Surrogate-model predictions

NbSb2(10-1)/W5Si3(110)
functional: ML-estimated r²SCAN+rVV10
work of separation (WoS): 2.03 J/m²

Ni(001) bonded to Al-terminated Ti2AlN(0001)
functional: ML-estimated r²SCAN+rVV10
remark: this method has passed no lab check, and failed one on pairs that react
interfacial cleavage energy: 4.83 J/m²

MgSc2S4(110)/MnTiO3(10-14)
functional: ML-estimated r²SCAN+rVV10
work of separation (WoS): 1.13 J/m²

CoSi2(110)/CrB4(001)
functional: ML-estimated r²SCAN+rVV10
work of separation (WoS): 3.67 J/m²